Machine-learning estimates (not first-principles results).

rubidium hexafluoroarsenate(V) (R-3, rhombohedral) by ML-DFT (r2SCAN) -> integrated molar absorption coefficient of the strongest IR band 632 km/mol
W3Zn3Sr2Ba4N12 (Pmn21, orthorhombic) by ML-DFT (r2SCAN) -> integrated molar absorption coefficient of the strongest IR band 4075 km/mol
Sr5CaHf4Sc2S17 (P-31m) by ML-r2SCAN+rVV10 and r2SCAN -> integrated molar absorption coefficient of the strongest IR band 3405 km/mol
PbFCl-type gadolinium oxide chloride by ML-r2SCAN+rVV10 and HSE06 -> integrated molar absorption coefficient of the strongest IR band 1180 km/mol
V3Gd7O18 (C2/m, monoclinic) by ML-DFT (r2SCAN) -> integrated molar absorption coefficient of the strongest IR band 4335 km/mol
TiMnO4 (P4/m, tetragonal) by ML-r2SCAN+U and HSE06 -> integrated molar absorption coefficient of the strongest IR band 2600 km/mol
Sr2B10O17 (P-1, triclinic) by ML-DFT (r2SCAN) -> integrated molar absorption coefficient of the strongest IR band 3659 km/mol
CdMgSi2As4 (I-4, tetragonal) by ML-r2SCAN+rVV10 and r2SCAN -> integrated molar absorption coefficient of the strongest IR band 851 km/mol
HfMn2O4 (P4322, tetragonal) by ML-r2SCAN+U and HSE06 -> integrated molar absorption coefficient of the strongest IR band 1127 km/mol
Rb2Pd3S4 (Fddd) by ML-DFT (r2SCAN) -> integrated molar absorption coefficient of the strongest IR band 167 km/mol
Sr3TeSe2 (P-3m1, trigonal) by ML-r2SCAN+rVV10 and r2SCAN -> integrated molar absorption coefficient of the strongest IR band 539 km/mol
GaInLi2Se4 (P-4m2, tetragonal) by ML-r2SCAN+rVV10 and r2SCAN -> integrated molar absorption coefficient of the strongest IR band 650 km/mol
Fe2SrSe3 (Pm, monoclinic) by ML-r2SCAN+rVV10 and PBEsol+U -> integrated molar absorption coefficient of the strongest IR band 204 km/mol
metaboric acid (C2, monoclinic) by ML-DFT (r2SCAN) -> integrated molar absorption coefficient of the strongest IR band 2463 km/mol
fresnoite-type Na2VO8P2 by ML-r2SCAN+U and HSE06 -> integrated molar absorption coefficient of the strongest IR band 2598 km/mol
Be3HgO4 (I-42m, tetragonal) by ML-DFT (r2SCAN) -> integrated molar absorption coefficient of the strongest IR band 2406 km/mol
GeMgF6 (P-1, triclinic) by ML-r2SCAN and HSE06 -> integrated molar absorption coefficient of the strongest IR band 419 km/mol
CaK2Cs4Si2GeO10 (P1, triclinic) by ML-r2SCAN and HSE06 -> integrated molar absorption coefficient of the strongest IR band 1372 km/mol
Ca2CdAs2 (Cmc21) by ML-r2SCAN+rVV10 and r2SCAN -> integrated molar absorption coefficient of the strongest IR band 375 km/mol
In5AgTe8 (C2, monoclinic) by ML-r2SCAN+rVV10 and r2SCAN -> integrated molar absorption coefficient of the strongest IR band 343 km/mol
BaScAgSe3 (P-1) by ML-DFT (r2SCAN) -> integrated molar absorption coefficient of the strongest IR band 450 km/mol
NbSb3Br12O4 (P2/c, monoclinic) by ML-r2SCAN+rVV10 and r2SCAN -> integrated molar absorption coefficient of the strongest IR band 1856 km/mol
rubidium neodymium tetraphosphate (P21/c, monoclinic) by ML-DFT (r2SCAN) -> integrated molar absorption coefficient of the strongest IR band 1945 km/mol
NiTiZnO4 (Imma, orthorhombic) by ML-r2SCAN+U and HSE06 -> integrated molar absorption coefficient of the strongest IR band 1691 km/mol
InBaPSe4 (Pnma, orthorhombic) by ML-r2SCAN+rVV10 and r2SCAN -> integrated molar absorption coefficient of the strongest IR band 322 km/mol
Mg2TiCN4 (P63/mmc, hexagonal) by ML-r2SCAN+U+rVV10 and HSE06 -> integrated molar absorption coefficient of the strongest IR band 5589 km/mol
K2Li3CoO4 (P21/c) by ML-r2SCAN+U and HSE06 -> integrated molar absorption coefficient of the strongest IR band 788 km/mol
Ti2Co3Sb3PdO18 (C2/c, monoclinic) by ML-r2SCAN+U and HSE06 -> integrated molar absorption coefficient of the strongest IR band 4482 km/mol
lanthanum titanium trioxide (Pnma, orthorhombic) by ML-r2SCAN+U and HSE06 -> integrated molar absorption coefficient of the strongest IR band 739 km/mol
Cs2GeN6H12 (P-3, trigonal) by ML-r2SCAN+rVV10 and r2SCAN -> integrated molar absorption coefficient of the strongest IR band 797 km/mol
K3NbF6 (C2/m) by ML-r2SCAN+U and HSE06 -> integrated molar absorption coefficient of the strongest IR band 521 km/mol
YHF2 (Pnma) by ML-DFT (r2SCAN) -> integrated molar absorption coefficient of the strongest IR band 836 km/mol